| Compound | Symmetry | Method | B$_{0}$ [GPa] |
|---|---|---|---|
| Sc$_{6}$In$_{6}$CuSn$_{4}$Ir | P$\bar{6}$2m, no. 189 | ML-r²SCAN | 80 |